Estimates from a network trained on simulations for known or invented materials.

Crystal & Symmetry & System & Theory & Remark & Result \\
\hline
MgLiF5 & P-1 & - & ML-r2SCAN+U & without LO-TO splitting & highest-frequency Γ mode without LO–TO splitting 661 cm-1 \\
Fm-3m LaTe (100) contact to P6$_{3}$mc AlN (10-10) & - & - & ML-r2SCAN+rVV10 with HSE06 band edges & this method failed a lab check & Schottky barrier height for electrons 2.2 eV \\
Ca$_{3}$O$_{7}$Zr$_{2}$ & Cmc2$_{1}$, #36 & V$_{\mathrm{O}}$ & ML-r2SCAN with HSE06 band edges & further charges may be stable & transition level ε(+/0) measured from the VBM 4.7 eV \\
Mg$_{3}$NiO$_{4}$ & Pm-3m, #221 & neutral V$_{\mathrm{O}}$, O-rich chemical potentials & ML-r2SCANh & - & formation energy E$_{f}$ 6.0 eV \\
C6H8BO3V & P21 & - & ML-r2SCAN+rVV10 & - & m$_{h}$* 11 m₀ \\
Ca$_{2}$CdSe$_{4}$Sr & Cmcm, #63 & - & ML-r2SCAN+rVV10 & - & m$_{h}$* 0.9 m₀ \\
AlMg$_{2}$O$_{6}$ & P4$_{2}$nm, #102 & - & ML-HSE06 hybrid DFT & - & estimated band gap 3.3 eV \\
Cs$_{2}$Te$_{3}$Zr & P2$_{1}$/c, #14 & - & ML-HSE06 hybrid DFT & - & estimated band gap 0.9 eV \\
CsNa2AsO4 & P21/m & F on O's site & ML-r2SCAN with HSE06 band edges & further charges may be stable & transition level ε(+/0) measured from the VBM 3.2 eV \\
2L-BaSbSe$_{2}$F & - & - & ML-r2SCAN+rVV10 & this method failed a lab check & work of separation 0.33 J/m^2 \\
In2Mg3Ru & P4/mmm & neutral In vacancy, In-rich & ML-r2SCAN meta-GGA & - & formation energy E$_{f}$ 0.8 eV \\
Cl$_{6}$O$_{26}$SeSr$_{3}$ & P-1, #2 & - & ML-r2SCAN meta-GGA & - & electronic part of the relative permittivity (ε$_{el}$) 2.4 \\